CuNb2O6 (P321) / ML-r2SCAN+U and HSE06 / hydrostatic d coefficient magnitude 0.05 pC/N
CdF4Sr (Cmc2_1) / ML-DFT (r2SCAN) / hydrostatic d coefficient magnitude 2.63 pC/N
alpha-CuN2O6 / ML-r2SCAN and HSE06 / hydrostatic d coefficient magnitude 3.26 pC/N
Ca4P2Te (I-42d) / ML-DFT (r2SCAN) / hydrostatic d coefficient magnitude 0.00 pC/N